Approximate values: calculated results with some random noise added.

System: Na (110)/LiTaO3 (10−10); functional: approximate r2SCAN+rVV10 with HSE06 band edges; Φ_Bn: 0.66 eV.
In approximate r2SCAN with hybrid band edges, the conduction-edge offset (insulator relative to the semiconductor) associated with the Si3Ge–a-Hf0.8Al0.2O1.9 interface (remark: a learned potential made the glass; this method failed its lab check) is about 1.44 eV.
Going by approximate r2SCAN+rVV10 with HSE06 band edges, the Φ_Bn for P4_2/mnm GeO2 (100) contacted by Pm-3m CuAu3 (100) (remark: this method failed a lab check: a barrier's change between two metals on one substrate) should be 0.14 eV.
Modelling a ZrIr3/GaAs (110) stack (remark: this method failed its lab check) with approximate r2SCAN with HSE06 band edges, one finds that the Φ_Bn is about 1.13 eV.
Estimated Φ_Bn for a Pd3P/β-Ga2O3 (100) stack (remark: this method failed its lab check) (approximate r2SCAN with HSE06 band edges): about 1.00 eV.
The predicted Φ_Bn for Pm-3m FeCo(110) on I-42d ZnSnAs2(110) (remark: this method failed a lab check: a barrier's change between two metals on one substrate), using approximate r2SCAN+rVV10 with HSE06 band edges, is about -0.38 eV.
Q: What is the approximate r2SCAN+rVV10 with HSE06 band edges Φ_Bn for the Co (10-10)/monolayer HfS2 contact (remark: this method failed a lab check: a barrier's change between two contacts, against spectra)? A: 0.44 eV.
Our approximate r2SCAN+rVV10 with HSE06 band edges estimate of the Φ_Bn for P4_2/mnm ZnF2 (100) contacted by P2_13 RhSi (100) (remark: this method failed a lab check: a barrier's change between two metals on one substrate) is 1.7 eV.
According to approximate r2SCAN with hybrid band edges, the conduction-edge offset (insulator relative to the semiconductor) for the GaN–a-Al2O3 interface (remark: a learned potential made the glass; this method failed a lab check: barrier for electrons) equals 2.38 eV.
For the Φ_Bn for a Mg/InAs (001) stack (remark: this method failed a lab check: a barrier's change between two contacts on one III–V crystal; this method failed a lab check: a barrier's change between two nitrides or other such compounds on Si or Ge), the approximate r2SCAN with HSE06 band edges value is about -1.05 eV.
With exchange and correlation described by approximate r2SCAN+rVV10 with HSE06 band edges, the Φ_Bn for P4/mbm KAlF4 (001) contacted by Cmcm TaB (010) (remark: this method failed a lab check: a barrier's change between two metals on one substrate) is 5.93 eV.
Question: For I-42d CuInTe2 (110) contacted by P6/mmm VB2 (10-12) (remark: this method failed a lab check: a barrier's change between two metals on one substrate), what is the Φ_Bn in approximate r2SCAN+rVV10 with HSE06 band edges? Answer: 0.1 eV.
The conduction-edge offset (insulator relative to the semiconductor) that approximate r2SCAN with hybrid band edges assigns to the 4H-SiC–a-Al0.8Ge0.2O1.6 interface (remark: a learned potential made the glass; this method failed a lab check: barrier for electrons) is 0.70 eV.
